Surrogate-model predictions for real and hypothetical materials.

Compound, Functional, Remark, n-type Schottky barrier [eV]
P63/mmc C(0001) on Pnma BaBr2(001), ML-r2SCAN+rVV10 with HSE06 band edges, this method failed a lab check, 3.42
LaRh(010)/hexagonal MoS2(0001) interface, ML-r2SCAN+rVV10 with HSE06 band edges, this method failed a lab check, 0.41
TbTe(100)/GaSb(100) interface, ML-r2SCAN+rVV10 with HSE06 band edges, this method failed a lab check; 4f levels left out, 0.41
NbAu2(11-20)/SnO2(100) interface, ML-r2SCAN+rVV10 with HSE06 band edges, this method failed a lab check, -0.23
Ta(110)/SrCN2(01-12) interface, ML-r2SCAN+rVV10 with HSE06 band edges, this method failed a lab check, 1.13
"NbRu(101)/Cd2GeAs4(001) interface, fit 3", ML-r2SCAN+rVV10 with HSE06 band edges, this method failed a lab check, 0.62
Pd3Te2(010)/AgGaTe2(101) interface, ML-r2SCAN+rVV10 with HSE06 band edges, this method failed a lab check, 0.65
PrH2(110)/LaSeF(10-10) interface, ML-r2SCAN+rVV10 with HSE06 band edges, this method failed a lab check; 4f levels left out, -0.16
ZrSiS(001)/ZnSnAs2(101) interface, ML-r2SCAN+rVV10 with HSE06 band edges, this method failed a lab check, 0.37
I4/mmm ZrH2(101) on Pnma SrCO3(001), ML-r2SCAN+rVV10 with HSE06 band edges, this method failed a lab check, 1.65
Co2AlSi2(01-11)/ZnTe(110) interface, ML-r2SCAN+rVV10 with HSE06 band edges, this method failed a lab check, 1.09
Cu2SnTe3(121)/ZnPtF6(01-12) interface, ML-r2SCAN+rVV10 with HSE06 band edges, this method failed a lab check, 0.71
NbGa3(112)/CaMoO4(001) interface, ML-r2SCAN+rVV10 with HSE06 band edges, this method failed a lab check, 0.55
LaTe(100)/LaYO3(100) interface, ML-r2SCAN+rVV10 with HSE06 band edges, this method failed a lab check, 1.94
BaMoO3(110)/TeO2(101) interface, ML-r2SCAN+rVV10 with HSE06 band edges, this method failed a lab check, 1.01
"Pmmn RuB2(110) on F-43m BP(110), fit 2", ML-r2SCAN+rVV10 with HSE06 band edges, this method failed a lab check, 1.22